Estimated by a model fitted to DFT

Sb(0001) on Ta₃N₅(011)
functional: ML-estimated r2SCAN+rVV10
remark: this method failed its lab check
work of separation (WoS): 0.48 J/m^2

Ca(001) on Ta₂Si(112)
functional: ML-estimated r2SCAN+rVV10
remark: this method has passed no lab check, and failed one on pairs that react
work of separation (WoS): 2.18 J/m^2